# Surrogate-model predictions for real and hypothetical materials (not simulated directly)

Calculations on monoclinic Al2BiMo2O12Sm (P21) with ML-r²SCAN+U yield a bulk modulus of 167 GPa.
Calculations on orthorhombic Au4Ga5Rh6Sr3W3 (Amm2) with ML-r²SCAN yield a bulk modulus of 117 GPa.
With ML-r²SCAN, we obtain for tetragonal Hf2Al2PdS (hafnium aluminum palladium sulfide) (P42/nmc) a bulk modulus of 131 GPa.
With ML-r²SCAN, we obtain for rhombohedral cesium uranyl trinitrate (R-3c) a bulk modulus of 12.0 GPa.
With ML-r²SCAN, we obtain for Sr2Pd4SnGe3 (P-4m2) a bulk modulus of 91 GPa.
With ML-r²SCAN, we obtain for Y2FeLiC (P4/mmm) a bulk modulus of 74 GPa.
Calculations on orthorhombic AsCaCdHO5 (P212121) with ML-r²SCAN yield a bulk modulus of 83 GPa.
With ML-r²SCAN, we obtain for tetragonal BrClMo2O8Sc2 (I-4) a bulk modulus of 50.7 GPa.
Calculations on cubic plutonium monocarbide (Fm-3m) with ML-r²SCAN yield a bulk modulus of 131 GPa.
With ML-r²SCAN+rVV10, we obtain for trigonal Ni10Pd5Te24 (P-31m) a bulk modulus of 65 GPa.
Calculations on tetragonal LiAg3Pd7Rh2 intermetallic (I4mm) with ML-GGA-PBEsol yield a bulk modulus of 167 GPa.
With ML-r²SCAN+U, we obtain for triclinic FeLi14Mg7O25Y (P-1) a bulk modulus of 102 GPa.
Calculations on monoclinic Cs3KNp2Te6 (cesium potassium neptunium telluride) (C2/m) with ML-r²SCAN+rVV10 yield a bulk modulus of 23.3 GPa.
Calculations on cubic Mn2GaGe (manganese gallium germanide) (Fm-3m) with ML-r²SCAN yield a bulk modulus of 83 GPa.
With ML-r²SCAN, we obtain for rhombohedral RaPtF6 (radium platinum fluoride) (R-3m) a bulk modulus of 51.7 GPa.
With ML-r²SCAN, we obtain for SmIrO3 (Pnma) a bulk modulus of 213 GPa.